Machine-learning estimates, not calculations

{"compound": "film of cubic RuAl (110) on monoclinic Nb2Se (001)", "method": "ML-r2SCAN+rVV10", "work of separation [J/m²]": 2.14}